Machine-learning estimates for known or invented materials.

We ran ML-r2SCAN+rVV10 on a-Ge–Sb–Te (12 at.% Ge, 62 at.% Sb and 26 at.% Te) (remark: a learned potential made the glass) and found that its mass density is 6.01 g/cm3.
We ran ML-r2SCAN on manganese dissolved at low concentration in Au [Fm-3m] and found that its solution energy relative to the elemental solute is -0.88 eV.
We ran an ML model of the study of adsorption in HSE06+D4 (starting from r2SCAN's structures) on a (110)-oriented surface of Sc3Ga5O12 (scandium gallium oxide) [Ia-3d] and found that its E_ads(F) from HSE06+D4 is -0.49 eV.
We ran ML-r2SCAN with HSE06 band edges on V_As in ordered LiSrSb0.75As0.25 [P-4] (remark: further charges may be stable) and found that its charge-state transition level (0/-) referenced to the VBM is 1.64 eV.
When Ca2Sc4Mn2Ge5C [Amm2] is calculated with ML-r2SCAN+rVV10, the formation energy is -0.74 eV/atom.
We ran ML-r2SCAN on Ir–Zr–Ta–B metallic glass (50 at.% Ir, 19 at.% Zr, 6 at.% Ta and 25 at.% B) (remark: a learned potential made the glass) and found that its mass density is 14.01 g/cm3.
When a (11-20)-oriented surface of Ti4C3N [R-3m] is calculated with ML-r2SCAN+rVV10, the workfunction is 3.95 eV.
When a-Ga–As–S (5 at.% Ga, 57 at.% As and 38 at.% S) is calculated with ML-r2SCAN+D3 (remark: a learned potential made the glass), the formation energy E_f is -0.05 eV/atom.
We ran ML-r2SCAN on Zr4CaV3 [P4/mmm] and found that its predicted E_gap is 0.00 eV.
When Sc2Cd2HgTeSe5 [P-1] is calculated with ML-GW (G₀W₀@HSE06), the predicted E_gap is 1.86 eV.
When Ta(110) on Si2N2O(110) (sinoite structure) is calculated with ML-r2SCAN+rVV10 (remark: this method failed a lab check), the W_sep is 2.67 J/m2.
We ran ML-r2SCAN+rVV10 with HSE06 band edges on a Ni(111)/rock salt-type LiCl(001) stack and found that its Ec − EF at the interface is 3.82 eV.